Approximate values from a learned model for real and hypothetical materials (not simulated directly)

Calculations on a (010)-oriented surface of monoclinic InY$_3$(BO$_3$)$_4$ (C2/c) (from the bulk band edges) with ML-r²SCAN yield an ionization potential of 7.02 eV.